Calculated results with some random noise added

Q: What does approximate HSE06 give for a C atom occupying an Al site paired with a La atom occupying an Al site in α-Al2O3 (remark: C_Al–La_Al(-5) can rearrange into a lower defect; C_Al–La_Al(-5) has rearranged away from the named sites; the host may rearrange around C_Al–La_Al(-5); C_Al–La_Al(-5) may not be converged; the host may rearrange around C_Al(-3))?
A: The binding energy (positive if they attract) (Fermi level at the conduction band's bottom) is 3.97 eV.